Approximate values from a learned model (not first-principles results):

ML-DFT-r2SCAN predicts that largely disordered Al3Ti on top of Al2O3 (remark: a learned potential made the glass; this method failed a lab check) has a metal gate effective work function of 3.6 eV.